Calculated results with some random noise added

Compound, System, Functional, Remark, (2+/+) CTL below the CBM [eV]
α-Al₂O₃, Al vacancy neighboring Ga incorporated on the Al sublattice, approximate DFT-HSE06, Ga_Al–v_Al(+2) can rearrange into a lower defect; Ga_Al–v_Al(+1) can rearrange into a lower defect; Ga_Al–v_Al can rearrange into a lower defect, 7.72